Surrogate-model predictions

According to ML-predicted HSE06, the 1NN complex of one B atom in place of a host Si atom with the Ga_Si substitutional defect in beta-SiC (remark: shallow levels aren't counted) has a transition level below conduction band (-1/-2) of 1.19 eV. According to estimated HSE06, a missing Al atom paired with an extra, interstitial O atom in alpha-Al2O3 (space group R-3c) (remark: shallow levels aren't counted) has a thermodynamic charge transition level (+2/+1) from the valence band of 0.71 eV. At the estimated HSE06 level, a complex of a vacant Hf site and a Na atom at an interstitial site in HfO2 (space group Pca21) (remark: shallow levels aren't counted) shows a ε(-1/-3) − E_V of 1.74 eV.